Q: What does ML-r2SCAN+rVV10 with HSE06 band edges give for Mo(110)/Cu2O(111) (cuprite type)?
A: The electron barrier is 0.98 eV.

Task: estimate the ML-r2SCAN with HSE06 band edges result for Ag-site Tb in Na3AgO2 (Ibam) (remark: further charges may be stable; 4f levels left out).
Answer: transition level above valence band (+1/0) 1.85 eV

Task: estimate the ML-r2SCAN with HSE06 band edges result for the H_O defect in barium tetragermanate-type BaSi4O9 (P321, No. 150) (in the growth environment that most promotes this defect) (remark: further charges may be stable).
Answer: formation energy with Fermi level in mid gap 1.35 eV

Task: estimate the ML-r²SCAN result for tetragonal MgPt7Sb2P2 (I4/mmm, No. 139).
Answer: bulk modulus 155 GPa